CaVF6 (space group C2/m); ML-HSE06; electronic permittivity: 2.1